Output of a DFT surrogate

- amorphous Sb26Ge11Te63: ML-r2SCAN with HSE06's shift (remark: a learned potential made the glass; this method failed a lab check) predicted Tauc bandgap E_g 0.6 eV